amorphous Si57Al30Y13 oxynitride with 47% N | ML-r2SCAN+rVV10 (remark: a learned potential made the glass) | density: 3.28 g/cm³
a-Sb₂₉Si₇Te₅₈Se₆ | ML-r2SCAN+rVV10 (remark: a learned potential made the glass) | density: 5.47 g/cm³
a-Al₀.₅₉Si₀.₃₄Ba₀.₀₇O₀.₉₂₂N₀.₄₇₅ | ML-r2SCAN+rVV10 (remark: a learned potential made the glass) | density: 3.23 g/cm³
amorphous In47Se26Ba14Ca13 oxide | ML-r2SCAN+rVV10 (remark: a learned potential made the glass) | density: 5.47 g/cm³